Machine-learning estimates, not calculations

At the ML-predicted HSE06 level, N substituting for O next to Zn on the Y site in bixbyite Y2O3 shows an energy lowering upon pairing, N_O(+3) + Zn_Y(-1) → N_O–Zn_Y(+2) of 2.83 eV. At the ML-HSE06 level, an extra, interstitial lithium atom paired with interstitial lithium in zinc-blende InP shows a binding energy for Li_i(+1) + Li_i(+1) → Li_i–Li_i(+2) of -0.29 eV. At the surrogate HSE06 level, the nearest-neighbour pair of a vacancy left by a missing Zr atom and one Al atom in place of a host Zr atom in monoclinic ZrO2 in P21/c (remark: shallow levels aren't counted) shows a transition level above valence band (0/-1) of 1.21 eV. At the ML-estimated HSE06 level, the Ni interstitial and Ti at a site normally held by Al side by side in sapphire (Al2O3) shows an energy released by the reaction Ti_Al(-1) + Ni_i(-1) → Ti_Al–Ni_i(-2) of 0.66 eV. According to ML-estimated HSE06, the I_O substitutional defect in the first coordination shell of Sr at a site normally held by Zn in wurtzite ZnO in P63mc (remark: shallow levels aren't counted) has a +2/+1 thermodynamic level (from VBM) of 0.25 eV. According to surrogate HSE06, a nickel atom occupying a gallium site beside iron on the gallium site in wurtzite GaN in P63mc has a binding energy (positive if they attract) (Fe_Ga(0) + Ni_Ga(0) → Fe_Ga–Ni_Ga(0)) of 0.25 eV. At the surrogate r2SCAN level, Pt migration by the vacancy mechanism in TaN in P-6m2 (WC-type, on N's site, paired with a vacancy of N) shows a long-range migration barrier of 4.97 eV. According to ML-predicted HSE06, Re on Ti's site next to S on O's site in anatase TiO2 in I41/amd (remark: shallow levels aren't counted) has an energy of the +5/+3 transition above the valence band top of 1.87 eV.